Crystal & Symmetry & Case & Method & Remark & ΔE_f of the defect at midgap under optimal growth conditions for its formation [eV] \\
\hline
trigonal MgBa2O3 & P-3m1, #164 & hydrogen in an interstitial position (H_i) & an ML model of the study of a defect (r2SCAN, against HSE06's band edges) & further charges may be stable & 0.2 \\